Estimates, from a fitted model

# ML-estimated band gap [electronvolts]; ML-estimated static dielectric constant ε_s
SmRuC4 (C2/c): 1.48, 15
AgCuAl2S4: 3.31, 7.4
Ba2.91Ca0.09Bi1.06S0.97O0.05: 0.74, 22
La1.2Nd0.8VCoO6: 0.70, 23
InAs0.46Sb0.54: 0.11, 16
Rb0.99Tl0.01Er2AsS7: 2.42, 11
LaHgAgS3: 2.17, 18
Ca3Ga0.7In0.3As3: 1.18, 16
Cd3Na2O4: 2.52, 12
NdTa0.1V0.9O4: 3.57, 12
Sn2MnTe4: 0.37, 60
PbCuCa3O6: 1.87, 14
Te0.03Se0.97O2: 3.99, 13
BaTe2Pb2O6F2: 3.48, 20
SbOCl0.05I0.95: 2.24, 28
SrGeAl2S6: 3.40, 12